Surrogate-model predictions

Calculations on a nearest-neighbor pair of Mg on the C site and As on the C site in 4H-SiC with estimated HSE06 (remark: shallow levels aren't counted) yield a position of the +3/+2 level above the VBM of 0.26 eV. With ML-HSE06, we obtain for As on O's site next to interstitial Cr in ferroelectric orthorhombic HfO2 (remark: shallow levels aren't counted) a position of the +6/+5 level above the VBM of 1.51 eV. With estimated HSE06, we obtain for P at a site normally held by Si paired with a single Zr atom replacing Si at nearest-neighbour distance in β-Si3N4 (remark: shallow levels aren't counted) a location of ε(-2/-3) above the valence band edge of 5 eV. With estimated HSE06, we obtain for an extra, interstitial O atom beside substitutional C on the Ga sublattice in β-Ga2O3 (remark: shallow levels aren't counted) a ε(+1/-1) − E_V of 2.67 eV. Calculations on an extra O atom between lattice sites and interstitial N side by side in C [Fd-3m] with ML-estimated HSE06 (remark: shallow levels aren't counted) yield a location of ε(+1/0) above the valence band edge of 1.83 eV. Calculations on N replacing an O atom paired with Sn replacing a Zr atom in zircon, ZrSiO4 with ML-HSE06 (remark: shallow levels aren't counted) yield a (+5/+4) level measured from the valence band maximum of 0.66 eV. With ML-HSE06, we obtain for the Ga_Ce-W_Ce complex in fluorite CeO2 (remark: shallow levels aren't counted) a transition level above valence band (+2/+1) of 0.59 eV. With ML-predicted HSE06, we obtain for a nearest-neighbor pair of interstitial chlorine and a vacancy on the oxygen site in bixbyite In2O3 [Ia-3] (remark: shallow levels aren't counted) a transition level above valence band (+2/+1) of 2.09 eV. Calculations on a complex of a Cl_O substitution and a Co atom at an interstitial site in tetragonal rutile SnO2 with ML-HSE06 (remark: shallow levels aren't counted) yield a ε(+3/+2) referenced to the valence band edge of 1.62 eV. Calculations on the Ge_Hf-Zn_Zr pair in Hf0.5Zr0.5O2 in hafnia's polar orthorhombic form, with Hf and Zr in alternate (001) planes with estimated HSE06 (remark: shallow levels aren't counted) yield a ε(+1/0) above the valence band maximum of 0.7 eV. With ML-HSE06, we obtain for the N_O-Nb_Ge complex in rutile GeO2 (remark: shallow levels aren't counted) a (+1/0) level measured from the valence band maximum of 1.37 eV. With ML-predicted HSE06, we obtain for barium at a gallium site paired with zinc on the gallium site in wurtzite GaN (remark: shallow levels aren't counted) a E(-1/-2) − E_VBM of 1.77 eV. Calculations on a complex of Re occupying one Zr site and one In atom in place of a host Zr atom at nearest-neighbour separation in monoclinic ZrO2 with ML-estimated HSE06 (remark: shallow levels aren't counted) yield a (0/-1) level measured from the valence band maximum of 3.9 eV. With ML-estimated HSE06, we obtain for one Ni atom in an interstitial position as a nearest neighbour of Cu at an interstitial site in diamond cubic Si [Fd-3m] (remark: shallow levels aren't counted) a transition level above valence band (+1/0) of 0.97 eV. Calculations on a vacant Si site next to a H_i interstitial in α-quartz SiO2 [P3221] with surrogate HSE06 (remark: shallow levels aren't counted) yield a +1/0 level relative to the VBM of 2.2 eV. Calculations on Se at an O site beside a C_O substitution in θ-Al2O3 [C2/m] with surrogate HSE06 (remark: shallow levels aren't counted) yield a -1/-2 level, VBM-referenced of 4.91 eV. With surrogate HSE06, we obtain for a nearest-neighbor pair of Li on the Ga site and Be on the Ga site in zinc-blende GaAs [F-43m] (remark: shallow levels aren't counted) a transition level above valence band (-1/-2) of 0.32 eV. With estimated HSE06, we obtain for Mg on Al's site next to Sr on Al's site in wurtzite AlN (remark: shallow levels aren't counted) a -1/-2 level relative to the VBM of 2.03 eV. With ML-estimated HSE06, we obtain for the O_Al-Y_La complex in rhombohedral LaAlO3 [R-3c] (remark: shallow levels aren't counted) a ε(+1/0) above the valence band maximum of 2.83 eV. With ML-predicted HSE06, we obtain for an extra H atom between lattice sites next to the C-on-Sc substitution in bixbyite Sc2O3 (remark: shallow levels aren't counted) a transition level above valence band (0/-2) of 4.57 eV. With surrogate HSE06, we obtain for one F atom in place of a host S atom adjacent to a single Sb atom replacing Zn in zinc-blende ZnS (remark: shallow levels aren't counted) a position of the +1/0 level above the VBM of 1.76 eV. With ML-predicted HSE06, we obtain for In on Zn's site next to Sn on Zn's site in zinc-blende ZnSe (remark: shallow levels aren't counted) a +3/+1 level relative to the VBM of 1.22 eV. With surrogate HSE06, we obtain for a complex of B on the Zn sublattice and the Ag_Zn substitutional defect at nearest-neighbour separation in InGaZnO4 [P2/m] (an ordered alloy) (remark: shallow levels aren't counted) a thermodynamic +2/+1 level above the valence band of 0.02 eV. Calculations on substitutional Ge on the Hf sublattice next to La in place of one Hf atom in zircon-type HfSiO4 with surrogate HSE06 (remark: shallow levels aren't counted) yield a transition level above valence band (+1/0) of 0.21 eV.